Estimated by a model fitted to DFT

[ML-estimated r2SCAN+rVV10] Fm-3m NaI(100) on P212121 BaSiO3(001): work of separation = 0.49 J/m²
[ML-estimated r2SCAN+rVV10] Pmmn TaNi3(100) on Pmmn Ag3Sn(100): work of separation = 2.87 J/m²
[ML-estimated r2SCAN+rVV10] Pnma HfSi(110) on R-3c LaAlO3(10-14) (remark: this method failed a lab check: work of separation): work of separation = 1.92 J/m²
[ML-estimated r2SCAN+rVV10] Zr3Ge (100) [P42/n]/Mo3Si (100) [Pm-3n]: work of separation = 4.07 J/m²